monoclinic CoPd₃Ge (space group C2/m) by ML-r2SCAN meta-GGA → degree of spin polarization of the current 54 %
Pb3VSbO7 (space group I4mm) by ML-r²SCAN+U shifted to the HSE06 gap → refractive index at 589 nm 2.4